These calculated values have been blurred a little, so none is exact.

The approximate DFT-HSE06 [0 0 1] migration barrier for Ta migration by the interstitial mechanism in Si3N4 (P63/m, β-phase, charge +2, unpaired electrons: 3) is about 1.77 eV.
This section concerns the interface between a-Lu$_{0.7}$Hf$_{0.3}$O$_{1.65}$ and Si (remark: a learned potential made the glass; this method failed its lab check), whose conduction band offset E$_c$(Lu$_{0.7}$Hf$_{0.3}$O$_{1.65}$) − E$_c$(Si) in approximate r2SCAN with hybrid band edges is about 1.7 eV.
In approximate r2SCAN (VASP, relaxed), the ΔSBH for electrons associated with the Se-for-Si substitution at plane 2, site 2 (4-fold coordinated by Si) in a-Ti$_{0.33}$Si$_{0.67}$-on-Si contact sample 1 is -0.14 eV.
If approximate DFT-HSE06 is used for Te_As or Te_P at the In$_{0.5}$Ga$_{0.5}$As/InP(001) interface (at a coverage of 1.43 × 10¹⁴ atoms cm⁻²), the resulting interface segregation energy with respect to a bulk-like site in In$_{0.5}$Ga$_{0.5}$As is about 0.10 eV.
What does approximate DFT-r2SCAN give for the E$_m$ (3D, upper bound) of interstitial titanium diffusion in ordered ferroelectric Hf$_{0.5}$Zr$_{0.5}$O$_2$ (charge state +4) (remark: The lowest form's or the saddle's largest moves, in the smaller cell and then in HSE06, add up to over 0.8 Å, so HSE06's value is less sure)? 4.1 eV.
With approximate DFT-r2SCAN, the lowest energy found relative to the nearest-neighbour configuration for defects 4.2 Å apart in charge state -4 for a carbon-on-oxygen substitution adjacent to a magnesium-on-hafnium substitution (C$_{\mathrm{O}}$–Mg$_{\mathrm{Hf}}$) in monoclinic ordered Hf$_{0.5}$Zr$_{0.5}$O$_2$ (Pc, chemically ordered alloy) is about -0.86 eV.
